Estimates for ideal, clean interfaces

MoSe2(0001) with a Be(0001) overlayer by ML-r2SCAN+rVV10 (remark: this method failed a lab check: work of separation) → work of separation 0.38 J/m²
I4/mmm Mn2Au(001) on P4/mcc TaTe4(100) by ML-r2SCAN+rVV10 → work of separation 1.75 J/m²
CuInO2(11-20) with a SnO(001) overlayer by ML-r2SCAN+rVV10 → work of separation 0.61 J/m²
MgTiO3(0001) with a Bi2Te3(0001) overlayer by ML-r2SCAN+rVV10 → work of separation 0.35 J/m²
Na2Se(111) with a SrIn2P2(0001) overlayer by ML-r2SCAN+rVV10 → work of separation 0.43 J/m²
P-6m2 ZrTe(11-20) on P63/mmc CuScO2(10-10) by ML-r2SCAN+rVV10 (remark: this method failed a lab check: work of separation) → work of separation 1.09 J/m²
Cs2S3(110) with a Na(110) overlayer by ML-r2SCAN+rVV10 (remark: this method failed a lab check: work of separation) → work of separation 0.51 J/m²
Ti2GaN(10-11) with a TmIn3(100) overlayer by ML-r2SCAN+rVV10 → work of separation 2.24 J/m²
Ge(100) with a Re(10-11) overlayer by ML-r2SCAN+rVV10 (remark: this method failed a lab check: work of separation) → work of separation 3.3 J/m²
P3221 SiO2(01-11) on Fm-3m LuN(100) by ML-r2SCAN+rVV10 → work of separation 2 J/m²
Ti5Si3(10−10) covered by Ir(111) by ML-r2SCAN+rVV10 (remark: this method has passed no lab check, and failed one on pairs that react) → work of separation 5.53 J/m²
TaNi2(001) with a Ni3N(11-21) overlayer by ML-r2SCAN+rVV10 → work of separation 4.19 J/m²
BeO(11-20) with a TeO2(101) overlayer by ML-r2SCAN+rVV10 → work of separation 0.82 J/m²
Ge2Sb2Te5(0001) with an Y3Ge5(010) overlayer by ML-r2SCAN+rVV10 (remark: this method failed a lab check: work of separation) → work of separation 0.67 J/m²
Fd-3m LaNi2(100) on Fd-3m HfW2(110) by ML-r2SCAN+rVV10 → work of separation 4.03 J/m²
Ta2Se3(10-1) with a Hf(10-10) overlayer by ML-r2SCAN+rVV10 → work of separation 2.04 J/m²